hexagonal CaIn₂P₂(0001) covered by TaN(101̄0) [P6̄m2] by ML-r2SCAN+rVV10 with HSE06 band edges (remark: this method failed a lab check) → electron barrier 1.1 eV
P6/mmm TaB2(10-11) on P42/mnm GeO2(100) by ML-r2SCAN+rVV10 with HSE06 band edges (remark: this method failed a lab check) → electron barrier 0.1 eV